Crystal, Symmetry, System, Functional, Result
ScPd₄Zn₅, P4/mmm, (110) face, ML-RPBE, adsorption energy of CO by RPBE -1.09 eV
Ag contact to 3C-SiC(100), -, -, ML-r2SCAN, interface energy 1.86 J/m²